Surrogate-model predictions

With estimated r2SCAN, we obtain for Nb_Mo with a neighbouring V_Mo in Mo in Im-3m (bcc) a rate-limiting migration barrier of 1.5 eV.
Calculations on the interstitial Sn atom [+1] in SiC (3C) with estimated r2SCAN yield a rate-limiting migration barrier of 2.88 eV.
With estimated r2SCAN, we obtain for Ti migration by the interstitial mechanism in ZrO2 in P21/c (monoclinic, charge 0) a migration enthalpy of 2.44 eV.
Calculations on substitutional Nb on the Zn sublattice diffusing with a Zn vacancy with charge -1 in ZnTe in F-43m (zinc-blende) with ML-estimated r2SCAN yield a migration barrier of 1.54 eV.
With ML-predicted HSE06, we obtain for diffusing Al interstitials [+1] in TiO2 in P42/mnm (rutile) a migration barrier of 1.31 eV.
With ML-predicted HSE06, we obtain for Cl_O–V_O pair carrying total charge +1 in MgO in Fm-3m (rock-salt) a migration energy of 4.82 eV.
Calculations on interstitial Sb diffusion in CaF2 in Fm-3m (fluorite-type, charge +1) with estimated r2SCAN yield a migration barrier of 1.21 eV.
Calculations on H atom at an interstitial site with charge +1 in rhombohedral LaAlO3 with ML-estimated r2SCAN yield a migration enthalpy of 0.5 eV.
With ML-estimated HSE06, we obtain for Ru in interstitial configuration in the +4 charge state in CdTe (zinc-blende) a hopping barrier for long-range diffusion of 1.35 eV.
Calculations on migration of interstitial Ge in GaSb in F-43m (zinc-blende, charge 0) with ML-estimated HSE06 yield a migration energy of 0.66 eV.
With surrogate HSE06, we obtain for Co(i) [+1] in Cu2O in Pn-3m (cuprite) a migration enthalpy of 0.61 eV.
Calculations on Nb migration by the interstitial mechanism in BAs in F-43m (zinc-blende, charge 0) with estimated r2SCAN yield an energy barrier for diffusion (excluding formation) of 2.71 eV.
With ML-predicted HSE06, we obtain for vacancy-mediated Mn_Zn (V_Zn partner), q = -2 in ZnSe (zinc-blende) an energy barrier for diffusion (excluding formation) of 1.35 eV.
Calculations on interstitial antimony diffusion in AlAs in F-43m (zinc-blende, charge +3) with ML-r2SCAN yield a migration barrier of 1.61 eV.
Calculations on migration of interstitial bromine in YF3 in Pnma (orthorhombic, charge +3) with ML-estimated HSE06 yield a migration barrier of 1.59 eV.
Calculations on Al in interstitial configuration carrying total charge +1 in crystalline InGaZnO4, with Ga and Zn ordered in rows with ML-estimated HSE06 yield a migration barrier of 1.16 eV.
With ML-predicted r2SCAN, we obtain for F_Cu + V_Cu complex in fcc Cu an activation energy for migration of 0.69 eV.
Calculations on interstitially diffusing Lu, q = +1 in Y2O3 (bixbyite) with ML-predicted HSE06 yield a migration energy of 1.79 eV.
Calculations on interstitial Ge [+4] in ZnS in F-43m (zinc-blende) with ML-estimated r2SCAN yield a migration barrier of 1.87 eV.
Calculations on Bi_Si bound to a nearest-neighbour Si vacancy [-2] in Si (diamond-cubic) with surrogate r2SCAN yield an activation energy for migration of 1.78 eV.
With ML-estimated r2SCAN, we obtain for the -1 state of the Co_C–V_C complex in C (diamond-cubic) a migration barrier of 7.17 eV.
Calculations on the Pd interstitial in the +3 charge state in HfO2 in Pca21 (polar orthorhombic) with estimated r2SCAN yield a kinetic barrier to long-range diffusion of 2.66 eV.
Calculations on La migration by the vacancy mechanism in BN in F-43m (zinc-blende, on B's site, paired with a vacancy of B, charge -3) with ML-HSE06 yield an activation energy for migration of 4.06 eV.
With estimated r2SCAN, we obtain for diffusing Ge interstitials in the 0 charge state in SnO (tetragonal) a hopping barrier for long-range diffusion of 0.79 eV.
Calculations on As on interstitial sites, q = 0 in β-Si3N4 with ML-predicted r2SCAN yield a migration enthalpy of 0.28 eV.
With ML-estimated r2SCAN, we obtain for vacancy-mediated Cl_N (V_N partner), q = +3 in wurtzite AlN a migration barrier of 4.56 eV.